Neural-network predictions for materials that may not exist:

When the (010) surface plane of monoclinic Y4CN in No. 12 is calculated with ML-RPBE, the N adsorption energy (RPBE) is -2.33 eV.
We ran ML-RPBE on the (321) surface of Zr3Au in Pm-3n and found that its H adsorption energy (RPBE) is -0.95 eV.
When Hf0.92P0.08O0.875N0.776 glass is calculated with ML-r²SCAN with HSE06's shift (remark: a learned potential made the glass; this method failed a lab check), the estimated Tauc gap is 3.35 eV.
We ran ML-r²SCAN+rVV10 on triclinic Ba2Na4Ca3Hg2Sb6 in No. 2 (T = 300 K) and found that its isotope-pure lattice thermal conductivity (LTC) is 0.73 W/m-K.
We ran ML-r2SCAN meta-GGA on the (111) surface plane of orthorhombic AgLaSn2O6 in No. 26 and found that its surface formation energy is 1.29 J m-2.
We ran ML-r2SCAN meta-GGA on a dilute solid solution of rhodium in hexagonal La in No. 194 and found that its heat of solution with respect to the pure elemental solute is -0.70 eV.
We ran ML-r²SCAN+U on orthorhombic Al2WMoO4Cl8 in No. 62 (T = 300 K) and found that its isotope-pure lattice thermal conductivity (LTC) is 2.57 W/m-K.
We ran ML-r²SCAN+rVV10 on the (10-1) surface plane of monoclinic Cs2Li2Mn5I6Cl8 in No. 12 and found that its ionisation energy is 5.81 eV.
When As41La19Te40 glass is calculated with ML-r²SCAN+rVV10 (remark: a learned potential made the glass), the material density is 5.53 g/cm^3.
We ran ML-HSE06 hybrid DFT on the (111) surface of Al5As4P in P4/m (from the bulk band edges) and found that its ionisation energy is 5.68 eV.
When Si0.63Ba0.32Y0.05O0.509N0.764 glass is calculated with ML-r2SCAN meta-GGA (remark: a learned potential made the glass), the dielectric constant κ (static) is 11.8.
When 63.2SnO2-26.9SiO2-3.6Ga2O3-6.2ZrO2 glass (mol%) is calculated with ML-r2SCAN meta-GGA (remark: a learned potential made the glass), the dielectric constant κ (static) is 11.6.
When rhombohedral Sb2Te3(0001) on a rock-salt LiF(100) substrate is calculated with ML-r²SCAN+rVV10 with HSE06 band edges, the VBO (film relative to the substrate) is 4.77 eV.
When the (10-16) surface plane of hexagonal Mn2Nb10Te20Mo3 in No. 186 is calculated with ML-r²SCAN+rVV10, the work function Φ is 4.63 eV.
We ran ML-r²SCAN+rVV10 on Au(001) bonded to NaF(110) (remark: this method failed a lab check) and found that its work of separation W_sep is 0.53 J m-2.
We ran ML-r²SCAN+rVV10 on orthorhombic Ba2AuP in No. 63 and found that its K_0 is 36.6 GPa.
When amorphous As54Al5Se18Te23 is calculated with ML-r²SCAN+D3 (remark: a learned potential made the glass), the formation energy per atom is 0.02 eV atom⁻¹.
When a cubic TiW(100) [bcc (100)] contact to hexagonal BaAgP(10-10) is calculated with ML-r²SCAN+rVV10 with HSE06 band edges (remark: this method failed a lab check), the n-SBH is 0.53 eV.
We ran ML-r²SCAN+rVV10 on ML InSe/Ni(100) and found that its energy per unit area to separate the interface into unrelaxed slabs is 1.88 J m-2.
We ran ML-HSE06 hybrid DFT on N on Te's site in Cu6NbVTe8 in P-42m (remark: further charges may be stable) and found that its acceptor level (0/−) above E_v is 0.09 eV.
When monoclinic AgCdAl2Ge3BN8 in No. 7 is calculated with ML-HSE06 hybrid DFT, the estimated electronic band gap is 3.02 eV.
When the In0.4375Al0.375Ga0.1875As–AlSb heterointerface, (001) orientation, at the in-plane lattice constant of GaAs is calculated with ML-HSE06 + spin-orbit coupling (remark: this method failed a lab check), the CBO (second layer relative to the first layer) is 0.00 eV.
When the (103) surface plane of orthorhombic IrPd5 in No. 71 is calculated with ML-r2SCAN meta-GGA, the work function Φ is 5.13 eV.
We ran ML-r²SCAN+rVV10 with HSE06 band edges on cubic ZnS(111)B on a rhombohedral KPrS2(0001) substrate (remark: 4f levels left out) and found that its VBO (film relative to the substrate) is 0.51 eV.
We ran ML-r2SCAN meta-GGA on Zr5Sc4SbSN4 in Pmmn and found that its plasma energy ħω_p is 2.94 eV.
We ran ML-r²SCAN+rVV10 on 82.6GeO2-8.7Nb2O5-8.7TiO2 glass (mol%) (remark: a learned potential made the glass) and found that its formation energy per atom is -2.03 eV atom⁻¹.
We ran ML-HSE06 + spin-orbit coupling on the GaP0.375Sb0.625–Al0.75Ga0.25Sb heterointerface, (110) orientation, at the in-plane lattice constant of GaAs (remark: this method failed a lab check) and found that its CBO (second layer relative to the first layer) is -0.23 eV.
We ran ML-r2SCAN meta-GGA on Ta3Sn12P10 in P-3m1 (remark: without LO-TO splitting) and found that its highest-frequency Γ mode without LO–TO splitting is 356 1/cm.
We ran ML-r2SCAN meta-GGA on TaLa on amorphous HfO2 (remark: a learned potential made the glass; this method failed a lab check) and found that its EWF is 3.30 eV.
We ran ML-r2SCAN meta-GGA on monoclinic Y9Zn6Fe8Ni8Pt12 in No. 12 and found that its plasma energy ħω_p is 2.37 eV.
When the (21-32) surface of Sc4C2SbS in P-6m2 is calculated with ML-RPBE, the adsorption energy of CO calculated with the RPBE functional is -1.50 eV.
When KSr2Cr2F11 in I4/mmm is calculated with ML-r²SCAN+U, the estimated electronic band gap is 4.09 eV.